Estimates, from a fitted model

K3GdSn2O7 (space group P63/mmc) features an ML-estimated unit-cell parameter c of 18.31 Å.
hexagonal Nd3BMoO9 (space group P63, no. 173) features an ML-estimated unit-cell parameter c of 6.99 Å.